# Estimates from a network trained on simulations for real and hypothetical materials (not simulated directly)

ML-RPBE predicts that the (100) surface of Fe7Ga4Al4 (P-43m) has a ΔE_H (RPBE) of -0.32 eV. ML-r2SCAN with HSE06 band edges predicts that ZrRu2 on diamond(001) (remark: this method failed a lab check) has a φ_Bn of 3.88 eV. ML-r2SCAN+rVV10 with HSE06 band edges gives the BaTiO3(110) (P4mm)/SnO(001) (P4/nmm) interface a valence band offset of BaTiO3 with respect to SnO of -2.76 eV. an ML model of a dielectric-dependent hybrid with spin–orbit coupling gives β-Al1.25Ga0.75O3/β-Al0.75Ga1.25O3 on β-Ga2O3(−201) (remark: this method failed a lab check) a valence band offset of β-Al1.25Ga0.75O3 with respect to β-Al0.75Ga1.25O3 of -0.16 eV. ML-r2SCAN+rVV10 with HSE06 band edges gives a substitutional N impurity at the O site in Zn2OS (R3m, #160) (remark: further charges may be stable) a charge-state transition level (0/−) referenced to the VBM of 0.75 eV. ML-r2SCAN+rVV10 gives V5W4Al (C2/m) a bulk modulus K of 229 GPa. ML-r2SCAN meta-GGA gives Li2BeMo2Si3N8 (P63/mmc, #194) a G-modulus of 142 GPa. ML-r2SCAN meta-GGA gives In5Co3(201) (P4/ncc, #130) a γ_surf of 0.84 J/m². ML-r2SCAN+rVV10 gives PrIrBr(0001) (P-3m1, #164) a γ_surf of 0.12 J/m². ML-r2SCAN+rVV10 gives amorphous Ti0.81Pb0.11Bi0.08O1.85 (remark: a learned potential made the glass) a density ρ of 5.06 g/cm3. ML-r2SCAN meta-GGA predicts that TaNbO5 (Pnma, #62) has an electronic dielectric permittivity ε_el (r2SCAN meta-GGA) of 4.03. ML-HSE06 hybrid DFT predicts that HfTi5N6 (Fm-3m, #225) has an estimated bandgap energy of 0.00 eV. ML-r2SCAN+rVV10 gives NaTlCdBr6 (P312, #149) a m_e* of 0.52 m_e. ML-r2SCAN+rVV10 gives amorphous Ge0.38As0.19Sb0.38Te0.05 (remark: a learned potential made the glass) a tensile modulus of 42.1 GPa. ML-r2SCAN meta-GGA gives Ni3Pb2Al (Cmc21, #36) a bulk modulus K of 96 GPa. ML-r2SCAN meta-GGA predicts that Bi5RhTe3O18 (Cmm2, #35) (temperature: 300) has a directionally averaged lattice thermal conductivity κ_l at 300 K for a monoisotopic composition (Peierls–Boltzmann equation, r2SCAN) of 2.27 W/m·K. ML-r2SCAN+rVV10 predicts that BaCa4Se5 (R-3m, #166) has an estimated bandgap energy of 2.17 eV. ML-r2SCAN meta-GGA predicts that CuRh2S4 (Fd-3m, #227) has a G-modulus of 34.4 GPa. ML-r2SCAN+rVV10 predicts that the (100) surface of LaSI (F-43m) has a valence band maximum below the vacuum level of 6.15 eV. ML-r2SCAN meta-GGA gives amorphous Ti46Nb23Hf16Ge15 oxide (remark: a learned potential made the glass) an ε(0) of 21.0. ML-r2SCAN meta-GGA predicts that the Ag(Hg) alloy at 600 K has a ΔG_seg (bulk → GB) of -0.13 eV. ML-r2SCAN+rVV10 predicts that YCuAsPRu2(01-15) (R3m, #160) has a workfunction of 4.21 eV. ML-HSE06 hybrid DFT predicts that KAs2 (C2/m, #12) has an estimated bandgap energy of 1.02 eV. ML-HSE06 with spin–orbit coupling predicts that the GaAsSb (Sb fraction 0.75)–InAsSb (Sb fraction 0.1875) heterointerface, strained to InP (001) (remark: this method failed a lab check) has a valence band offset of GaAs0.25Sb0.75 with respect to InAs0.8125Sb0.1875 of 0.21 eV. ML-r2SCAN meta-GGA predicts that a dilute Sb solute in Ga (Im-3m) has a heat of solution with respect to the pure elemental solute of 0.83 eV. ML-r2SCAN with HSE06 band edges gives F on O's site in GaAl3O6 (R-3) (in the growth that favours it most) (remark: further charges may be stable) a midgap formation energy of 0.55 eV. ML-r2SCAN+rVV10 gives MgTi4Se8 (F-43m, #216) a heat of formation of -1.32 eV per atom. ML-r2SCAN meta-GGA gives Cr2Tc2N5(31-2) (C2/m, #12) a workfunction of 4.34 eV. ML-DFT (PBEsol) gives the (110) surface of Ru3Si7 (Im-3m) a γ_surf of 1.63 J/m². ML-r2SCAN+rVV10 gives Pmmn Ag3Sn(100) on Fm-3m TiN(100), fit 2 (remark: this method failed a lab check) an ideal work of separation (W_sep) of 1.11 J/m². ML-r2SCAN+rVV10 gives amorphous Hf0.73Zr0.21Mg0.06O1.94 (remark: a learned potential made the glass) a density ρ of 8.42 g/cm3. ML-r2SCAN meta-GGA gives Y2ScFeC(01-12) (R3, #146) a workfunction of 2.90 eV.